Machine-learning estimates for possibly hypothetical materials:

ML-r2SCAN gives ZrSnGa [Pnma] an E_coh with spin-orbit coupling of 4.26 eV atom⁻¹.
ML-r2SCAN predicts that Ni2RhRuAl4 [R-3m] has an E_coh with spin-orbit coupling of 5.17 eV atom⁻¹.
ML-r2SCAN+rVV10 predicts that FrIBr4 [C2/c] has an E_coh with spin-orbit coupling of 2.01 eV atom⁻¹.
ML-r2SCAN gives Ca4RuSi [Cm] an E_coh with spin-orbit coupling of 3.36 eV atom⁻¹.
ML-r2SCAN+rVV10 predicts that Sc3IrS2 [I4/mmm] has an E_coh with spin-orbit coupling of 5.89 eV atom⁻¹.
ML-r2SCAN gives RbHB2P2O9 [P2_1/c] an E_coh with spin-orbit coupling of 5.57 eV atom⁻¹.
ML-r2SCAN gives MgTi3N4 [P6_3/mmc] an E_coh with spin-orbit coupling of 6.10 eV atom⁻¹.
ML-r2SCAN predicts that TaEr2C3 [P-3m1] has an E_coh with spin-orbit coupling of 7.00 eV atom⁻¹.
ML-r2SCAN gives Mg3AuZn2 [Cmmm] an E_coh with spin-orbit coupling of 2.21 eV atom⁻¹.
ML-r2SCAN predicts that Sr4GaSi8Pd3 [P6_3/mmc] has an E_coh with spin-orbit coupling of 4.29 eV atom⁻¹.
ML-r2SCAN gives La2MnScS5 [Cmc21] an E_coh with spin-orbit coupling of 5.35 eV atom⁻¹.
ML-r2SCAN+rVV10 predicts that ZnGa3Bi4Au [C2/m] has an E_coh with spin-orbit coupling of 2.41 eV atom⁻¹.
ML-r2SCAN gives La2Si9Pt [P4/mmm] an E_coh with spin-orbit coupling of 4.90 eV atom⁻¹.
ML-r2SCAN gives Ti2Co3Ni7Rh2W2 [Pma2] an E_coh with spin-orbit coupling of 5.29 eV atom⁻¹.
ML-r2SCAN+rVV10 gives CdBi4O6Br2 [I4/mmm] an E_coh with spin-orbit coupling of 3.41 eV atom⁻¹.
ML-r2SCAN gives Zr6PdGa [Pm-3] an E_coh with spin-orbit coupling of 5.37 eV atom⁻¹.